Estimates, from a fitted model

For each compound: ML-estimated volume per atom [Å³]; ML-estimated formation enthalpy [eV atom⁻¹]
As$_6$Na$_{10}$Sn$_3$: 25.3, -0.47
Ba2ScGa7: 23.1, -0.55
Ba$_2$InLiSi$_2$: 27.9, -0.47
Ni<sub>2</sub>GaK: 21.0, -0.15
Al$_5$C$_6$Cl$_5$GaP$_5$: 20.5, -0.54
Al$_{17}$Fe$_4$Mo$_5$Si$_6$: 14.27, -0.37
CdH$_{10}$I$_2$N$_2$Na$_4$O$_2$: 15.34, -0.83
Pm-3m CaSn$_{2.91}$In$_{0.09}$: 26.9, -0.44